Machine-learning estimates for real and hypothetical materials.

According to ML-DFT-r2SCAN, AgPdZr in #44 has an Im ε_inter at ħω = 0.75 eV of 12.9.

According to ML-DFT-r2SCAN, V3Zn3Ni2Ir3Rh in P4mm has a largest sphere-integrated spin magnetic moment of 0.73 Bohr magnetons.